Na4P4O12·4H2O (P21/c) / ML-HSE / predicted VBM–CBM gap: 7.2 eV
S6Al (C2/m) / ML-r²SCAN / ΔH_f: -0.3 eV per atom